{"formula": "AlNbZr6", "sg": "#123", "xc": "ML-r2SCAN", "ε″ (interband, 2 eV)": 20.9}
{"formula": "N10H8MnO6", "sg": "#15", "xc": "ML-r2SCAN+rVV10", "sound velocity vT (shear mode) [km/s]": 2.33}
{"formula": "Au4InCrNb3Sc2Zr6", "sg": "#47", "xc": "ML-r2SCAN", "cohesive energy Ec including the spin-orbit interaction [eV/atom]": 5.13}
{"formula": "C7H5InN4", "sg": "#14", "xc": "ML-HSE06", "predicted minimum direct band gap [eV]": 4.17}
{"formula": "BiTlLi2Cl6", "sg": "#148", "xc": "ML-r2SCAN + SOC", "band gap Eg including spin-orbit coupling (r2SCAN) [eV]": 2.65}
{"formula": "cubic BP(110) deposited on chalcopyrite AgGaTe2(110)", "xc": "ML-r2SCAN+rVV10", "interface dipole potential [eV]": 0.80}
{"formula": "Tl2CaPaS4", "sg": "P2/m", "xc": "ML-r2SCAN+rVV10", "m*_DOS (electrons) [m_0]": 3.7}
{"formula": "CuPtLaGe2", "sg": "#119", "xc": "ML-r2SCAN", "plasma frequency along the direction where it is lowest [eV]": 4.69}
{"formula": "SnNi4La2Ge3", "sg": "#115", "xc": "ML-r2SCAN", "remark": "probably metallic, and in good metals electrons carry most of the heat", "minimum lattice thermal conductivity κ_min [W/(m K)]": 0.789}
{"formula": "Bi2ScAg3Se6", "sg": "#12", "xc": "ML-r2SCAN + SOC", "conduction-band spin-splitting coefficient α [eV Å]": 0.0000}
{"formula": "Na16Hg3Te8", "sg": "R-3m", "case": "at 300 K", "xc": "ML-r2SCAN", "κL,c [W/(m K)]": 0.52}
{"formula": "Ba2AuO2I", "sg": "P21/m", "xc": "ML-r2SCAN+rVV10", "elastic constant C44 [GPa]": 13.0}
{"formula": "LiAuP", "sg": "P-1", "xc": "ML-r2SCAN", "volume-normalised absorption cross-section of a small spherical particle in water over 700–1350 nm [μm²/μm³]": 5.86}
{"formula": "Lu4Cu2O7", "sg": "C2/m", "case": "at 300 K", "xc": "ML-r2SCAN", "coherences' conductivity κC as a percentage of total lattice thermal conductivity": 6.6}
{"formula": "Co5Nb4MgSi4", "sg": "#74", "xc": "ML-r2SCAN", "P(EF) [%]": 18}
{"formula": "I4/mmm Ba2SnO4(001) on P-4m2 InGaP2(100) [zincblende (110)]", "xc": "ML-r2SCAN+rVV10 with HSE06 band edges", "conduction-band offset (film minus the substrate) [eV]": 0.69}
{"formula": "In2Zn2La", "sg": "#12", "xc": "ML-r2SCAN", "elastic constant C13 [GPa]": 43}
{"formula": "Pt20Ir12Co4Zr3Hf", "sg": "#123", "xc": "ML-r2SCAN", "imaginary dielectric function ε2(633 nm)": 31.0}
{"formula": "MgZrF6", "sg": "Fm-3m", "xc": "ML-r2SCAN", "energy separation between the two highest valence bands [eV]": 0.003}
{"formula": "C5H8N4O", "sg": "#14", "xc": "ML-r2SCAN", "r2SCAN Eg w/o SOC [eV]": 4.17}
{"formula": "GaNi2GeSb2Pd2", "sg": "#38", "xc": "ML-r2SCAN", "wavelength of the reflectance dip [nm]": 487}
{"formula": "Pt7AgSb2", "sg": "I4/mmm", "xc": "ML-r2SCAN", "ε″ (interband, 1 eV)": 43.3}
{"formula": "WZn2MgO6", "sg": "#146", "case": "at a temperature of 300 K", "xc": "ML-r2SCAN", "κL,c [W/(m K)]": 2.74}
{"formula": "InBiRb2Br6", "sg": "#38", "xc": "ML-r2SCAN+rVV10", "DOS effective mass m*_DOS (holes) [m_0]": 0.50}
{"formula": "YLaLi2Te4", "sg": "#10", "xc": "ML-r2SCAN+rVV10", "electron effective mass along c [m_0]": 0.55}
{"formula": "Cu5Pt", "sg": "#12", "xc": "ML-r2SCAN", "average interband ε₂ between 800 and 2500 nm": 29.8}
{"formula": "AuCs2As", "sg": "#63", "xc": "ML-r2SCAN + SOC", "band gap Eg including spin-orbit coupling (r2SCAN) [eV]": 1.02}
{"formula": "PdCoY4As2", "sg": "#6", "xc": "ML-r2SCAN", "elastic constant C66 [GPa]": 53.6}
{"formula": "Ag2TiMg5", "sg": "#71", "xc": "ML-r2SCAN", "ρ × λ (worst axis) [×10⁻¹⁶ Ω m²]": 29.6}
{"formula": "Ga2Au3Mg2", "sg": "#65", "xc": "ML-r2SCAN", "volume-normalised absorption cross-section of a small spherical particle in water over 700–1350 nm [μm²/μm³]": 2.42}
{"formula": "Pd5Sn2Co3Zr2Er2", "sg": "#162", "xc": "ML-r2SCAN", "reflectivity at the dip wavelength [%]": 46.0}
{"formula": "V2GaPd6Rh2", "sg": "C2221", "xc": "ML-r2SCAN", "maximum spin moment within an atomic sphere [μB]": 1.31}